tetragonal Ir₂ZrGa [#139] | ML-r²SCAN | plasma frequency 5.37 eV
tetragonal Na₃Hf₃CuS₇ [#107] | ML-r²SCAN | plasma frequency 2.03 eV
tetragonal TiNb₄Mo₅ [#123] | ML-r²SCAN | plasma frequency 7.33 eV
tetragonal Nb₄Mn₅Al [#123] | ML-r²SCAN | plasma energy in r2SCAN 3.27 eV
orthorhombic Mg₅CuAg₆ [#71] | ML-r²SCAN | plasma frequency 7.72 eV
orthorhombic Ca₆Ti₂SnPt₃N₅ [#55] | ML-r²SCAN, from the Fermi surface | mean plasma frequency 2.62 eV
tetragonal Mg₂MoPt₉ [#123] | ML-r²SCAN | plasma frequency 3.70 eV
orthorhombic At₃(CO₃)₂ [#58] | ML-r²SCAN | plasma frequency 2.82 eV